Machine-learning estimates, not calculations

{"formula": "Cmcm TaB(111)/P-6m2 WC(10-10) interface", "xc": "estimated r²SCAN+rVV10", "work of separation per unit area [J m⁻²]": 4.84}
{"formula": "Pm-3m CoGa(110) on Pm-3m NdHg(110)", "xc": "estimated r²SCAN+rVV10", "work of separation per unit area [J m⁻²]": 2.38}